Neural-network predictions for known or invented materials (not first-principles results)

Q: What does ML-DFT (r2SCAN) give for crystalline TaYN2 deposited on a-HfO2, with 4.5 interfacial O atoms per nm² (remark: a learned potential made the glass; this method failed a lab check)?
A: The gate electrode EWF is 3.8 eV.

Task: estimate the ML-r2SCAN with HSE06 band edges result for YRh5 in contact with InGaP2(001) (remark: this method failed a lab check).
Answer: Φ_Bn 0.7 eV

Task: estimate the ML-r2SCAN+rVV10 result for Cs4PdAuC2N2 [P-3].
Answer: G 9 GPa

Q: What does ML-r2SCAN+rVV10 give for GeSeS glass (atomic ratio Ge:Se:S = 42:43:15) (remark: a learned potential made the glass)?
A: The E-modulus is 24 GPa.

Q: What does ML-r2SCAN+D4 give for PdS(IrS3) [Pnma]?
A: The enthalpy of formation is -0.3 eV per atom.

Q: What does ML-r2SCAN with HSE06's shift give for Si–La–O–N glass (25.4 at.% Si, 11.4 at.% La, 53.7 at.% O and 9.5 at.% N) (remark: a learned potential made the glass; this method failed a lab check)?
A: The estimated Tauc-plot optical bandgap is 5.4 eV.

Task: estimate the ML-hybrid DFT (HSE06) result for Sr12Sn8Te3SO36 [C2/m].
Answer: estimated bandgap energy 2.8 eV

Task: estimate the ML-r2SCAN+rVV10 result for PuTaN2F10 [P1].
Answer: effective mass of electrons 48 m_0